These calculated values have been blurred a little, so none is exact

monoclinic HfO2 (space group P21/c), C on O's site next to Nb on Hf's site; approximate HSE06; (-1/-2) charge transition level above the VBM: 5.3 eV